Estimates, from a fitted model

For each compound: ML-estimated band gap [eV]; ML-estimated high-frequency dielectric constant; ML-estimated volume per atom [Å³]; ML-estimated bulk modulus K [GPa]
Mn0.3Mo0.1O4Pb0.4Sr0.3W0.9: 2.59 4.9 13.52 90
Rb4GeAs4Se12 [Pca2_1, #29]: 1.66 5.9 30.5 15.5
Sc2NiO4: 3.36 4.1 11.28 179
NaS15: 2.49 4.8 25.5 11.5
Dy1.75Tm0.25Ti2O7: 3.60 5.0 11.81 200
LaSnS3: 1.31 7.9 23.6 55
Mo0.98Sn0.02S2: 1.80 12 17.74 54
BaTiTe0.24S2.76: 0.29 10 23.8 56